Predictions of a model fitted to DFT for known or invented materials (not first-principles results):

Task: estimate the ML-r2SCAN result for the interface between HfC and CdS(10-10).
Answer: interfacial energy σ 0.19 J m⁻²

Task: estimate the ML-r2SCAN+rVV10 result for amorphous Ni56Mg37Ag7 oxide (remark: a learned potential made the glass).
Answer: mass density 4.83 g/cm³

Q: What does ML-HSE06 give for a magnesium atom occupying an iron lattice site in triclinic Fe2Si2O7 [P-1, No. 2] (remark: further charges may be stable)?
A: The ε(-/0) − Ev is 0.89 eV.

Q: What does ML-r2SCAN+rVV10 give for the Re(0001)/rock salt-structured SrO(001) interface (remark: this method failed a lab check)?
A: The work of separation (WoS) is 1.00 J m⁻².

Q: What does ML-r2SCAN+rVV10 give for non-crystalline SbPSe (atomic ratio Sb:P:Se = 35:22:43) (remark: a learned potential made the glass)?
A: The energy of formation from the elements is -0.06 eV atom⁻¹.

Task: estimate the ML-r2SCAN+rVV10 result for non-crystalline Ge32.2Sr1.7O66.1 (remark: a learned potential made the glass).
Answer: energy of formation from the elements -1.78 eV atom⁻¹

Task: estimate the ML-r2SCAN+rVV10 result for the RuAl(110)/Pb-ended tetragonal perovskite-structured PbTiO3(100) interface (remark: this method failed a lab check).
Answer: work of separation (WoS) 1.05 J m⁻²

Q: What does ML-r2SCAN give for orthorhombic Ti3Mn3AlB4O7 [Amm2, No. 38]?
A: The bulk resistivity at room temperature is 54 μΩ cm.

Task: estimate the ML-HSE06 result for a germanium atom occupying a vanadium lattice site in monoclinic Sr2VN3 [C2/c, No. 15] (remark: further charges may be stable).
Answer: ε(-/0) − Ev 0.60 eV

Task: estimate the ML-HSE06 result for an aluminum atom occupying a germanium lattice site in triclinic potassium orthogermanate [P-1, No. 2] (remark: further charges may be stable).
Answer: ε(-/0) − Ev 1.77 eV

Q: What does ML-r2SCAN give for orthorhombic Zr4CoGa3 [Pmm2, No. 25]?
A: The bulk modulus B is 119 GPa.

Task: estimate the ML-r2SCAN+rVV10 result for monoclinic AgAuThSe3 [Cc, No. 9].
Answer: directionally averaged lattice thermal conductivity κl at 300 K for a monoisotopic composition (Peierls–Boltzmann equation, r2SCAN) 0.60 W m-1 K-1